None of the values below was calculated or measured; each is a machine-learned estimate of what the named method would yield. Some random noise has been added.

This section concerns the NiAl(110)/rock salt-type HfN(001) junction incorporating a sheet density of 7.6e14 O atoms per cm² (remark: not checked against measurements), whose impurity-modified work of separation in ML-predicted r2SCAN is about 1.1 J/m².
Estimated pair dissociation energy (energy needed to split the neutral pair into isolated neutral defects) for the nearest-neighbour configuration of Sb occupying one Si site and Br on the C sublattice in 3C-SiC (ML-predicted HSE06): 0.0 eV.
For the association energy (energy released on pairing, with all species neutral) for the Sc-on-Si substitution immediately neighbouring Bi occupying one C site in SiC (F-43m), the ML-predicted HSE06 value is 2.33 eV.
For a system consisting of Cl at an interstitial site at the TaSn2 (relaxed from COD 1527604)/SiGe(001) interface (remark: an idealized interface), the ML-predicted r2SCAN bulk-to-interface segregation energy is -2.46 eV.
The capture energy (drop in energy on adding one neutral interstitial to the neutral cluster) for a dopant-vacancy complex of composition Se4V in germanium after capturing Fe at an interstitial site, according to ML-predicted HSE06, is 1.2 eV.
The table lists the ML-predicted r2SCAN dopant segregation energy for the In_Si substitutional defect at the boundary between Si(001) and a film of amorphous Lu0.8Ti0.2O1.6 (remark: an idealized interface; a learned potential made the glass) as -0.18 eV.
